CuPd(110) on TiSi2(001) (C54 structure) / ML-r2SCAN+rVV10 (remark: this method failed a lab check) / ideal work of separation 3.85 J/m²
Ti (0001)/anatase-type TiO<sub>2</sub> (101) interface / ML-r2SCAN+rVV10 (remark: this method failed a lab check) / ideal work of separation 2.99 J/m²
CuPd(110) on CaZrO3(001) (orthorhombic perovskite structure) / ML-r2SCAN+rVV10 (remark: this method failed a lab check) / ideal work of separation 1.31 J/m²
Ti(0001) on MoSi2(110) (molybdenum disilicide structure) / ML-r2SCAN+rVV10 (remark: this method failed a lab check) / ideal work of separation 4.74 J/m²
Cu(111) on Si-ended Ti3SiC2(0001) (312 MAX structure) / ML-r2SCAN+rVV10 (remark: this method failed a lab check) / ideal work of separation 3.40 J/m²
Ru (0001)/brookite-type TiO<sub>2</sub> (001) interface / ML-r2SCAN+rVV10 (remark: this method failed a lab check) / ideal work of separation 1.59 J/m²
Ti (0001)/Sn-terminated Zr<sub>2</sub>SnC (0001) interface / ML-r2SCAN+rVV10 (remark: this method failed a lab check) / ideal work of separation 3.59 J/m²
Mg (0001)/CaO (110) interface / ML-r2SCAN+rVV10 (remark: this method failed a lab check) / ideal work of separation 1.27 J/m²
CuAu (101)/Ta-terminated tungsten carbide-type TaN (10−11) interface / ML-r2SCAN+rVV10 (remark: this method failed a lab check) / ideal work of separation 3.59 J/m²
Cd(0001) on MoO3(100) (molybdite structure) / ML-r2SCAN+rVV10 (remark: this method failed a lab check) / ideal work of separation 0.64 J/m²
CoAl (110)/CoSi<sub>2</sub> (110) interface / ML-r2SCAN+rVV10 (remark: this method failed a lab check) / ideal work of separation 3.89 J/m²
Pt (111)/Zr-terminated CaZrO<sub>3</sub> (010) interface / ML-r2SCAN+rVV10 (remark: this method failed a lab check) / ideal work of separation 1.55 J/m²